BaZr3O4Cl6 [Fm-3m]
functional: ML-r2SCAN meta-GGA
integrated molar absorption coefficient of the strongest IR band: 5516 km/mol